These calculated values have been blurred a little, so none is exact.

System: a complex of a F atom occupying an O lattice site and a Sr atom occupying a Hf lattice site (F_O–Sr_Hf) in baddeleyite-type hafnium(IV) oxide (remark: the host may rearrange around F_O–Sr_Hf(+2); a lower state of F_O–Sr_Hf(+2) may be missing; the host may rearrange around F_O–Sr_Hf(+1)); functional: approximate HSE06; trap level Et − Ev (2+/1+): about 0.33 eV.
Entry for a complex of an Al atom occupying a Hf lattice site and a N atom occupying an O lattice site (Al_Hf–N_O) in ordered Hf0.5Zr0.5O2 (Pc, an ordered alloy) (remark: the host may rearrange around Al_Hf–N_O(+6); Al_Hf–N_O(+6) may not be converged; Al_Hf–N_O(+4) has rearranged away from the named sites): approximate r²SCAN trap level Et − Ev (6+/4+) = about 0.24 eV.
The trap level Et − Ev (0/2-) that approximate r²SCAN assigns to a complex of an interstitial H atom and an interstitial H atom (H_i–H_i) in beta-trisilicon tetranitride is 4.52 eV.
The approximate r²SCAN trap level Et − Ev (2-/4-) for Ga on Hf's site next to Ta on Hf's site in HfZrO4 (Pc, an ordered alloy) (remark: some electrons of Ga_Hf–Ta_Hf(-4) may be the host's own; the host may rearrange around Ga_Hf–Ta_Hf(-4)) is 4.5 eV.
The approximate PBE0 functional places the trap level Et − Ev (1+/1-) for a complex of a Ca atom occupying a Zr lattice site and an interstitial H atom (Ca_Zr–H_i) in monoclinic zirconium(IV) oxide (P21/c) (remark: the host may rearrange around Ca_Zr–H_i(+1)) at 1.82 eV.
Checked the approximate HSE06 trap level Et − Ev (0/1-) for a complex of a C atom occupying an O lattice site and a N atom occupying an O lattice site (C_O–N_O) in ordered Hf0.5Zr0.5O2 (Pc, an ordered alloy) (remark: a level of C_O–N_O may be missing) and got 2.8 eV.
For reference, the approximate PBE0 trap level Et − Ev (1+/1-) for a complex of a Sr atom occupying a Hf lattice site and an interstitial H atom (Sr_Hf–H_i) in o-hafnium(IV) oxide (Pca21) (remark: the host may rearrange around Sr_Hf–H_i(+1)) is about 1.79 eV.
Property: trap level Et − Ev (1-/2-); system: a complex of a P atom occupying a Si lattice site and a Si-on-N antisite defect (P_Si–Si_N) in β-trisilicon tetranitride (P63/m) (remark: P_Si–Si_N(-1) can rearrange into a lower defect; P_Si–Si_N(-2) can rearrange into a lower defect; P_Si–Si_N can rearrange into a lower defect); approximate HSE06 value: 4.57 eV.
Checked the approximate HSE06 trap level Et − Ev (2+/0) for a complex of a Cl atom occupying an O lattice site and a Sn atom occupying a Ga lattice site (Cl_O–Sn_Ga) in β-gallium sesquioxide (remark: at or just beyond a band edge in HSE06) and got 4.31 eV.
Property: trap level Et − Ev (2+/2-); system: a complex of a C atom occupying an O lattice site and a Ti atom occupying a Zr lattice site (C_O–Ti_Zr) in monoclinic zirconium(IV) oxide (P21/c); approximate HSE06 value: 3.8 eV.
For a missing Si atom (v_Si) in β-trisilicon tetranitride (remark: v_Si can rearrange into a lower defect), the approximate r²SCAN trap level Et − Ev (1-/2-) is 1.0 eV.
System: a complex of a Be atom occupying a Ga lattice site and an O atom occupying an As lattice site (Be_Ga–O_As) in zincblende gallium monoarsenide (remark: the host may rearrange around Be_Ga–O_As(-2)); functional: approximate r²SCAN; trap level Et − Ev (0/2-): about 1.10 eV.
Modelling a complex of a Cl atom occupying an O lattice site and an interstitial H atom (Cl_O–H_i) in monoclinic zirconium(IV) oxide (P21/c) with approximate PBE0, one finds that the trap level Et − Ev (2+/0) is 3.47 eV.
